Surrogate-model predictions

According to estimated HSE06, Cu at an interstitial site neighboring vanadium at an interstitial site in sinoite (disilicon dinitride oxide) has a complex binding energy (Cu_i⁺ + vanadium_i²⁺ → (Cu_i–vanadium_i)³⁺, positive means attraction) of -0.91 eV.

According to ML-HSE06, a Lu_Si substitution paired with a lithium interstitial in diamond cubic Si (space group Fd-3m) has a fixed-charge binding energy (q = 0) of 0.71 eV.

According to ML-predicted HSE06, the Be_C substitutional defect with a single F atom replacing C as its nearest neighbour in 4H-SiC has a complex binding energy with E_F at the conduction band's bottom of 1.54 eV.

According to ML-HSE06, the B_C substitutional defect and a single O interstitial side by side in C (space group Fd-3m) has a stabilization energy of the pair in B_C(-1) + O_i(-2) → B_C–O_i(-3) of -1.49 eV.

According to ML-predicted HSE06, the first-neighbour pair formed by one Cl atom in place of a host N atom and Ta occupying one Ga site in hexagonal GaN has a binding energy of the pair in charge state +2 of 0.53 eV.

According to estimated HSE06, the nearest-neighbour configuration of substitutional F on the O site and Sc on the Zn sublattice in wurtzite ZnO (space group P63mc) has an energy lowering upon pairing, F_O(+1) + Sc_Zn(+1) → F_O–Sc_Zn(+2) of -0.66 eV.

According to ML-predicted HSE06, a complex of Sc replacing a Hf atom and an extra, interstitial Li atom in Hf0.5Zr0.5O2 in hafnia's polar orthorhombic form, with Hf and Zr in alternate (001) planes has a binding energy (positive if they attract) (Sc_Hf(-1) + Li_i(-1) → Sc_Hf–Li_i(-2)) of 0.07 eV.

According to ML-HSE06, a complex of Y at a Si site and a vacant Si site in β-Si3N4 has a binding energy of the complex formed via Y_Si(+1) + v_Si(0) → Y_Si–v_Si(+1) of 3.1 eV.